Surrogate-model predictions

At the estimated r2SCAN level, mobile interstitial H, q = -1 in tetragonal SrTiO3 shows a diffusion barrier of 0.89 eV. According to estimated HSE06, migration of interstitial B in Y2O3 (space group Ia-3) (bixbyite, charge -1) has a hopping barrier for long-range diffusion of 1.94 eV. At the ML-HSE06 level, interstitially diffusing Zr carrying total charge +2 in InP (zinc-blende) shows a migration barrier of 1.52 eV. According to ML-predicted r2SCAN, the +2 state of interstitially diffusing Te in HfSiO4 (zircon-type) has a diffusion barrier of 0.77 eV.